Estimated by a model fitted to DFT

Formula, System, Method, Remark, -2/-3 thermodynamic level (from VBM) [eV]
α-quartz SiO2, Zn substituting for Si adjacent to substitutional Fe on the Si site, estimated HSE06, shallow levels aren't counted, 4.71